Estimates from a network trained on simulations for known or invented materials:

ML-DFT-r2SCAN predicts that Sc7AsPd21 (Cmmm) has a Drude plasma frequency calculated with r2SCAN of 3.25 eV.
ML-DFT-r2SCAN gives ZrAs2 (P4/nmm) a bare plasma frequency ωpl of 5.16 eV.
ML-r2SCAN+U gives Cu3Ni5O11 (P4/mmm) a bare plasma frequency ωpl of 1.68 eV.
ML-DFT-r2SCAN predicts that BaPdGe3 (Cmcm) has a bare plasma frequency ωpl of 4.35 eV.
ML-DFT-r2SCAN predicts that ScZnGaAl (Pmmm) has a bare plasma frequency ωpl of 5.74 eV.
ML-DFT-r2SCAN predicts that Cr6Cu25S27 (Pm-3m) has a bare plasma frequency ωpl of 1.15 eV.
ML-DFT-r2SCAN predicts that CoRu3Ga4 (Im-3m) has a bare plasma frequency ωpl of 5.37 eV.
ML-DFT-r2SCAN gives TbTcC2 (Pnma) a bare plasma frequency ωpl of 2.68 eV.